{"compound": "Si0.46875Ge0.5Sn0.03125/AlAs0.5P0.5 on GaAs(001)", "method": "ML-HSE06 + spin-orbit coupling", "remark": "this method failed a lab check", "E_c(AlAs0.5P0.5) - E_c(Si0.46875Ge0.5Sn0.03125) [eV]": -0.09}
{"compound": "InxGa1−xAs (x = 0.875)–In0.9375Ga0.0625As0.75P0.25 heterointerface (substrate: GaAs0.5625Sb0.4375(110))", "method": "ML-HSE06 + spin-orbit coupling", "remark": "this method failed a lab check", "E_v(In0.875Ga0.125As) - E_v(In0.9375Ga0.0625As0.75P0.25) [eV]": 0.11}
{"compound": "hexagonal Tc9Ca6Li2Sr3Na", "space_group": "P6_3/mmc, #194", "method": "ML-r2SCAN+rVV10", "bulk elastic modulus [GPa]": 40.8}
{"compound": "fcc Cu", "system": "single tin impurity atom", "method": "ML-r²SCAN", "solution energy relative to the elemental solute [eV]": 0.53}
{"compound": "LaRu2 on AlGaN2(000-1)", "method": "ML-r2SCAN with HSE06 band edges", "remark": "this method failed a lab check", "n-type SBH [eV]": 2.53}
{"compound": "rhombohedral nickel iron oxide (NiFe5O8)", "space_group": "R-3m, #166", "system": "neutral missing O atom (VO), O-rich", "method": "ML-r²SCAN", "E_f [eV]": 3.90}
{"compound": "Nd3GeSe2", "space_group": "Immm", "system": "(105) surface", "method": "ML-r²SCAN", "vacuum work function [eV]": 2.83}
{"compound": "Au2HgSiS4", "space_group": "Pmn21", "method": "ML-r²SCAN", "remark": "without LO-TO splitting", "ω_max(Γ) [cm⁻¹]": 529}